A fitted model's guesses (not calculations):

Calculations on hexagonal La3NiInPo7 [P63, No. 173] with ML-DFT (r2SCAN) yield a vib. free energy (100 K) of 3.1 meV atom⁻¹. With ML-DFT (r2SCAN), we obtain for ZrTa5CrP5Rh4 [P-1] a vib. free energy (100 K) of 36.7 meV atom⁻¹. Calculations on Li2MnGaSe5 [Cmc21] with ML-r²SCAN+rVV10 yield a vib. free energy (100 K) of 25.7 meV atom⁻¹. Calculations on triclinic CuGaZrS4 [P1, No. 1] with ML-DFT (r2SCAN) yield a vib. free energy (100 K) of 35.5 meV atom⁻¹. With ML-DFT (r2SCAN), we obtain for tetragonal Hf3Zr2Si5 [P42/n, No. 86] a vib. free energy (100 K) of 40.8 meV atom⁻¹. Calculations on orthorhombic Li3AlSiO5 [Pna21, No. 33] with ML-DFT (r2SCAN) yield a vib. free energy (100 K) of 89.7 meV atom⁻¹. With ML-DFT (r2SCAN), we obtain for VCuP6O18 [R3m] a vib. free energy (100 K) of 98.5 meV atom⁻¹. Calculations on monoclinic Sc8OsPt2 [C2/m, No. 12] with ML-DFT (r2SCAN) yield a vib. free energy (100 K) of 25.0 meV atom⁻¹. With ML-DFT (r2SCAN), we obtain for monoclinic Tl2Cu(SeO3)4 [P21/c, No. 14] a vib. free energy (100 K) of 59.3 meV atom⁻¹. Calculations on rhombohedral Li4TaP3O12 [R3, No. 146] with ML-DFT (r2SCAN) yield a vib. free energy (100 K) of 90.6 meV atom⁻¹. With ML-DFT (r2SCAN), we obtain for trigonal Sc6MgGe2S14 [P3, No. 143] a vib. free energy (100 K) of 40.5 meV atom⁻¹. With ML-DFT (r2SCAN), we obtain for orthorhombic PbGa2S4 [Cccm, No. 66] a vib. free energy (100 K) of 30.8 meV atom⁻¹. With ML-r²SCAN+U, we obtain for orthorhombic NiIn2GeO6 [Pna21, No. 33] a vib. free energy (100 K) of 66.0 meV atom⁻¹. Calculations on orthorhombic CaHo2S4 [Pnma, No. 62] with ML-r²SCAN+rVV10 yield a vib. free energy (100 K) of 31.1 meV atom⁻¹. With ML-DFT (r2SCAN), we obtain for hexagonal ThRh2 [P63/mmc, No. 194] a vib. free energy (100 K) of 10.0 meV atom⁻¹. With ML-DFT (r2SCAN), we obtain for SrSe [P42/mmc] a vib. free energy (100 K) of 13.1 meV atom⁻¹.